Calculated results with some random noise added

wurtzite GaN, interstitial Co [+1], unpaired electrons: 2; approximate r2SCAN; kinetic barrier to long-range diffusion (within the (0 0 1) plane) 1.38 eV